Approximate values: calculated results with some random noise added.

Property: bulk-to-interface segregation energy ΔE_seg (Al₀.₂₅Ga₀.₇₅N bulk reference); system: oxygen substituted for nitrogen at the interface of Al₀.₂₅Ga₀.₇₅N grown on GaN(0001) (2.85×10¹⁴ per cm²); approximate r2SCAN meta-GGA value: about 0.10 eV.
With exchange and correlation described by approximate r2SCAN meta-GGA, the segregation energy relative to bulk germanium for carbon substituted for germanium or silicon at the interface of Ge grown on Si(001) (1.69×10¹⁴ per cm²) is -0.42 eV.
For the bulk-to-interface segregation energy ΔE_seg (Si₀.₂₅Ge₀.₇₅ bulk reference) of Ge on (001)-oriented Si₀.₂₅Ge₀.₇₅ with Al occupying Ge or Si lattice sites at the interface (1.59×10¹⁴ per cm²) (remark: the alloy is an ordered stand-in), approximate HSE06 hybrid DFT yields about -0.18 eV.
The table lists the approximate r2SCAN meta-GGA bulk-to-interface segregation energy ΔE_seg (Al₀.₅Ga₀.₅As bulk reference) for Mn substituting for Al or Ga at the Al₀.₅Ga₀.₅As/GaAs(001) interface (1.56×10¹⁴ per cm²) as about -0.02 eV.
The approximate HSE06 hybrid DFT segregation energy relative to bulk germanium for sulfur replacing germanium or silicon at the interface of Si₀.₅Ge₀.₅ grown on (001)-oriented germanium (1.55×10¹⁴ per cm²) (remark: the alloy is an ordered stand-in) is about -0.3 eV.
The approximate HSE06 hybrid DFT functional places the bulk-to-interface segregation energy ΔE_seg (In₀.₅Al₀.₅As bulk reference) for Ge_Al, Ge_Ga or Ge_In at the In₀.₅Al₀.₅As/In₀.₅Ga₀.₅As(001) interface (1.44×10¹⁴ per cm²) at 0.0 eV.
For As in place of N at the interface of In0.25Ga0.75N on GaN(0001) (2.85×10¹⁴ per cm²), the approximate r2SCAN meta-GGA bulk-to-interface segregation energy ΔE_seg (In₀.₂₅Ga₀.₇₅N bulk reference) is -0.2 eV.
In this work, the segregation energy relative to bulk silicon for bismuth occupying germanium or silicon sites at the interface of silicon grown on (001)-oriented Si₀.₇₅Ge₀.₂₅ (1.66×10¹⁴ per cm²) (remark: the alloy is an ordered stand-in) at the approximate r2SCAN meta-GGA level is -0.04 eV.
For the segregation energy relative to bulk silicon for Na as an interstitial at the interface of Ge on Si(001) (1.69×10¹⁴ per cm²), the approximate r2SCAN meta-GGA value is about -0.30 eV.
